Approximate values from a learned model for known or invented materials:

As14Sb9Te23Se54 glass was studied in ML-HSE06 hybrid DFT (remark: a learned potential made the glass), where its predicted gap without tail states equals 1.59 eV. Within ML-r2SCAN with HSE06's shift, amorphous La83Sc17 oxide (remark: a learned potential made the glass; this method failed a lab check) is found to have a predicted Tauc gap of 4.97 eV. Within ML-r2SCAN+rVV10, K2NpPoS2N3 in C2/m is found to have a formation energy of -0.86 eV per atom. Within ML-r2SCAN meta-GGA, crystalline V3Mn on amorphous HfO2, interfacial oxygen 4.5 nm⁻² (remark: a learned potential made the glass; this method failed a lab check) is found to have an effective work function of 3.93 eV.